Estimates for ideal, clean interfaces

formula, method, remark, interfacial work of separation [J/m2]
M′-fergusonite-type YTaO4 (−111)–Ga (010) interface, ML-estimated r2SCAN+rVV10, this method failed a lab check: a work of adhesion's change between two substrates, 0.62
hexagonal BaAg5 (11-21) on top of tetragonal SrMoO4 (101), ML-estimated r2SCAN+rVV10, this method failed a lab check: work of separation, 0.78
cubic Pd3Sn (110) on top of cubic ScAl3 (110), ML-estimated r2SCAN+rVV10, -, 4.44
bcc Cr (110) on top of tetragonal Mo3B2 (100), ML-estimated r2SCAN+rVV10, -, 4.65
cubic LiZn (100) on top of rhombohedral SrCN2 (01-12), ML-estimated r2SCAN+rVV10, this method failed a lab check: work of separation, 0.63
Pnma CoB(210) on Pm-3m ThTe(110), ML-estimated r2SCAN+rVV10, -, 2.9
Pm-3m FeCo(110) on P-3m1 ThCu2P2(10-11), ML-estimated r2SCAN+rVV10, this method failed a lab check: work of separation, 2.85
cubic VN (100) on top of rhombohedral Ca2AsI (10-14), ML-estimated r2SCAN+rVV10, this method failed a lab check: work of separation, 0.85
scheelite-type HfGeO4 (001)–CuAu (101) interface, ML-estimated r2SCAN+rVV10, this method failed a lab check: a work of adhesion's change between two substrates, 0.75
tetragonal CdGeAs2 (110) on top of monoclinic XeF4 (10-2), ML-estimated r2SCAN+rVV10, -, 1.24
P4/nmm TaMoN(001) on Pm-3m PrMg(100), ML-estimated r2SCAN+rVV10, -, 1.94
rhombohedral YI3 (0001) on top of hexagonal Na3As (0001), ML-estimated r2SCAN+rVV10, -, 0.2
hexagonal Zr5Si3 (10-10) on top of orthorhombic SrNbO3 (010), ML-estimated r2SCAN+rVV10, -, 3
hexagonal BN (0001) on top of trigonal CaCd2As2 (0001), ML-estimated r2SCAN+rVV10, -, 0.34
Pm-3m TmIn3(110) on Pnnm RuSb2(101), ML-estimated r2SCAN+rVV10, this method failed a lab check: work of separation, 2
Ti-ended tetragonal perovskite-type PbTiO3 (100)–Cu3Au (111) interface, ML-estimated r2SCAN+rVV10, this method failed a lab check: a work of adhesion's change between two substrates, 0.98
I4/mcm Cr5B3(101) on Pm-3m YPt3(110), ML-estimated r2SCAN+rVV10, -, 4.71
L12 ScRh3 (100) on top of trigonal La2O2S (01-11), ML-estimated r2SCAN+rVV10, this method failed a lab check: work of separation, 1.71
α-MoB (001) on top of TiSi2 (111) [Fddd], ML-estimated r2SCAN+rVV10, -, 3.29
fcc Pt (111) on top of tetragonal Mo3B2 (100), ML-estimated r2SCAN+rVV10, -, 4.96
Pbcn Rh2O3(100) on Fm-3m Ar(100), ML-estimated r2SCAN+rVV10, -, 0.3
rhombohedral perovskite-type LaAlO3 (10−10)–Fe (110) interface, ML-estimated r2SCAN+rVV10, this method failed a lab check: a work of adhesion's change between two substrates, 1.27
Pm-3m Sc3InN(110) on Pm-3m HoHg(111), ML-estimated r2SCAN+rVV10, -, 2.34
monoclinic InTaO4 (010) on top of β-TeO3 (01-12), ML-estimated r2SCAN+rVV10, -, 1.86